Learned estimates of DFT results for real and hypothetical materials:

Formula, Space group, Case, Theory, Remark, Result
Ba7SrMg8Bi8F56(001) surface, C2, from the bulk band edges, ML-HSE, -, ionization potential 7.84 eV
Ru2HfGa, P4/mmm, (102) surface, ML-r²SCAN, -, electron work function 4.50 eV
AgCeSe2(01-1) surface, P-1, from the bulk band edges, ML-HSE, -, ionization potential 5.63 eV
TaPt2/AlGaN2(0001), -, -, ML-r²SCAN with HSE06 band edges, this method failed a lab check, electron Schottky barrier 1.54 eV
ZrTi7O16(01-1) surface, P1, -, ML-r²SCAN, -, specific surface energy 1.11 J/m2
Ti(10-11)/monolayer WSe2 junction, -, -, ML-r²SCAN+rVV10, -, Wad (unrelaxed) 1.86 J/m2
Co4NiO4(OH)2(0001) surface, P-3, -, ML-r²SCAN+U+rVV10, -, ionization potential 3.62 eV
amorphous Zr41Ta40La19 oxide, -, -, ML-r²SCAN+rVV10, a learned potential made the glass, ρ 6.76 g/cm3
F-43m LiAlGe(110) on P4/nmm BaHI(001), -, -, ML-r²SCAN+rVV10, this method failed a lab check, separation work 0.28 J/m2
LaYSeSF2, P4/nmm, at 300 K, ML-r²SCAN, -, isotopically pure lattice thermal conductivity 4.1 W/(m·K)
Mo3Fe4Ge, Im-3m, -, ML-r²SCAN, -, shear modulus G 78 GPa
CuAu(101) bonded to LaGaO3(120) (orthorhombic perovskite structure), -, -, ML-r²SCAN+rVV10 with HSE06 band edges, -, electron Schottky barrier 2.69 eV
Ba2GaNbO6, Fm-3m, -, ML-HSE, -, predicted bandgap energy 4.91 eV
interface of LaSc0.5Al0.5O3 with NaTaO3 grown on Ba0.5Ca0.5HfO3(001), -, -, an ML model of a dielectric-dependent hybrid with spin–orbit coupling, this method failed a lab check, valence-band offset (first layer minus the second layer) -0.08 eV
EuAg2Te2, P-3m1, -, ML-r²SCAN+rVV10, -, mh* 1.97 mₑ
interface between a-In0.6Si0.4O1.7 and monolayer MoSe2, -, -, ML-r²SCAN with hybrid band edges, a learned potential made the glass; this method failed a lab check, electron tunneling barrier -0.37 eV